Q: What does ML-r2SCAN give for a (101) slab of Mg5SiSb (space group P4/mmm)?
A: The work function is 3.3 eV.